Neural-network predictions for known or invented materials (not calculations):

monolayer Sb₂Te₃/Pd(110) interface / ML-r2SCAN+rVV10 / unrelaxed W_sep 2.59 J m⁻²
monolayer HfS₂/Td-WTe₂ interface / ML-r2SCAN+rVV10 / unrelaxed W_sep 0.25 J m⁻²
monolayer arsenene/Ta(110) interface / ML-r2SCAN+rVV10 / unrelaxed W_sep 3.23 J m⁻²
monolayer WSe2 on Mo(110) / ML-r2SCAN+rVV10 / unrelaxed W_sep 1.32 J m⁻²
monolayer MoSe₂/Mo(100) interface / ML-r2SCAN+rVV10 / unrelaxed W_sep 2.01 J m⁻²
monolayer TiS₃/Pd(111) interface / ML-r2SCAN+rVV10 / unrelaxed W_sep 1.71 J m⁻²
monolayer HfS2 on RuAl(110) / ML-r2SCAN+rVV10 / unrelaxed W_sep 1.61 J m⁻²
monolayer GeS/RuO₂(110) interface / ML-r2SCAN+rVV10 / unrelaxed W_sep 2.06 J m⁻²
monolayer Bi₂Se₃/Pb(100) interface / ML-r2SCAN+rVV10 / unrelaxed W_sep 0.41 J m⁻²
monolayer PbI₂/Tl(0001) interface / ML-r2SCAN+rVV10 / unrelaxed W_sep 0.27 J m⁻²
monolayer GeSe/Cd(0001) interface / ML-r2SCAN+rVV10 / unrelaxed W_sep 0.55 J m⁻²
monolayer α-In₂Se₃ (octahedral In down)/HfN(100) interface / ML-r2SCAN+rVV10 / unrelaxed W_sep 2.49 J m⁻²
monolayer α-In₂Se₃ (octahedral In down)/ZrC(100) interface / ML-r2SCAN+rVV10 / unrelaxed W_sep 0.70 J m⁻²
monolayer MoSi₂N₄/TaN(110) interface / ML-r2SCAN+rVV10 / unrelaxed W_sep 1.15 J m⁻²
monolayer WSe₂/Ti(0001) interface / ML-r2SCAN+rVV10 / unrelaxed W_sep 1.61 J m⁻²
monolayer WS₂/Sc(0001) interface / ML-r2SCAN+rVV10 / unrelaxed W_sep 2.00 J m⁻²
monolayer MoS2 on W(110) / ML-r2SCAN+rVV10 / unrelaxed W_sep 1.91 J m⁻²
monolayer h-BN on HfTe2 / ML-r2SCAN+rVV10 / unrelaxed W_sep 0.25 J m⁻²
monolayer HfS₂/Nb(100) interface / ML-r2SCAN+rVV10 / unrelaxed W_sep 2.96 J m⁻²
monolayer SnS on Nb2CS2 / ML-r2SCAN+rVV10 / unrelaxed W_sep 0.41 J m⁻²
monolayer SnS/Ir(111) interface / ML-r2SCAN+rVV10 / unrelaxed W_sep 1.86 J m⁻²
monolayer SnSe/TiN(100) interface / ML-r2SCAN+rVV10 / unrelaxed W_sep 0.79 J m⁻²
monolayer ZrSe₂/AuAl₂(111) interface / ML-r2SCAN+rVV10 / unrelaxed W_sep 0.85 J m⁻²
monolayer ZrSe₂/Ti(0001) interface / ML-r2SCAN+rVV10 / unrelaxed W_sep 2.65 J m⁻²